Estimates for ideal, clean interfaces

Calculations on a GaAs(100) [F-43m]/PrOCl(001) [P4/nmm] junction with ML-predicted r2SCAN+rVV10 yield a work of separation per unit area of 0.55 J m⁻².
With ML-predicted r2SCAN+rVV10, we obtain for an Ag(110) [Fm-3m]/Rb2HgO2(001) [I4/mmm] junction (remark: this method failed a lab check: work of separation) a work of separation per unit area of 0.49 J m⁻².
With ML-predicted r2SCAN+rVV10, we obtain for an YGe(001) [Cmcm]/TlBr(100) [Pm-3m] junction (remark: this method failed a lab check: work of separation) a work of separation per unit area of 0.66 J m⁻².
Calculations on a Mo3Si(111) [Pm-3n]/CaAgP(0001) [P-62m] junction with ML-predicted r2SCAN+rVV10 (remark: this method failed a lab check: work of separation) yield a work of separation per unit area of 1.84 J m⁻².
Calculations on a RhSi(110) [P213]/YNiBi(110) [F-43m] junction with ML-predicted r2SCAN+rVV10 (remark: this method failed a lab check: work of separation) yield a work of separation per unit area of 2.49 J m⁻².
With ML-predicted r2SCAN+rVV10, we obtain for P4/mmm FePd(101) on I4/mmm Gd2BiO2(001) a work of separation per unit area of 2.94 J m⁻².
Calculations on C2/c Ta2O5(100) on Cmc21 Zn2PN3(100) with ML-predicted r2SCAN+rVV10 yield a work of separation per unit area of 1.9 J m⁻².
With ML-predicted r2SCAN+rVV10, we obtain for Pm-3m Ni3Ge(110) on Imma SiB3(010) (remark: this method failed a lab check: work of separation) a work of separation per unit area of 4.15 J m⁻².